However they are worded, all statements below give machine-learned estimates of the named method's results, not calculations or measurements. Some random noise has been added.

The ML-estimated DFT-r2SCAN functional places the segregation energy (minimum dopant energy over interface sites minus its energy within the semiconductor) for N at an interstitial site at an interface site in the Sc3RuC4 (relaxed from COD 4302610)/Si (110) stack (remark: an idealized interface) at about -3.40 eV.
Checked the ML-estimated DFT-r2SCAN interface segregation energy (referenced to the dopant inside the semiconductor, negative if the best interface site attracts it) for one N atom in an interstitial position at the boundary between Si (110) and a film of Ni3B (remark: an idealized interface) and got -1.01 eV.
When P substituting for Cu complexed with interstitial Cu (P_Cu–Cu_i) in cuprite Cu2O is treated with ML-estimated DFT-HSE06, the binding energy (positive if they attract) (between neutral defects) is 1.5 eV.
The stepwise interstitial binding energy obtained with ML-estimated DFT-HSE06 for the defect in diamond cubic Si (Fd-3m) made by adding an interstitial vanadium atom to a vacancy with two Sn on neighbouring lattice sites (remark: all defects neutral) is 2.3 eV.
With ML-estimated DFT-r2SCAN, the interfacial segregation energy (energy at the preferred interface site, taking the semiconductor interior as zero) for an extra Zn atom between lattice sites in the interfacial region of LaGe/Si (100) (remark: an idealized interface) is about -1.9 eV.
Estimated film-substrate work of separation (including relaxation, with the impurity remaining on the surface where it is more stable) for HfO2 (-111) (baddeleyite type) coated with Pt (111), with Mg at an areal density of 10.3 nm^-2 at the boundary (remark: this method failed a lab check: a work of adhesion's change between two substrates) (ML-estimated r2SCAN+rVV10): 1.56 J/m².
Applied to Se on Si's site next to Sr on Si's site in zinc-blende SiGe (F-43m, an ordered alloy), ML-estimated DFT-HSE06 gives the binding energy (positive if they attract) (between neutral defects) as 1.73 eV.
Going by ML-estimated DFT-HSE06, the binding energy for neutral pair from neutral constituents (> 0 is attractive) for Ba on Si's site next to C on Si's site in diamond cubic Si (Fd-3m) should be 1.54 eV.
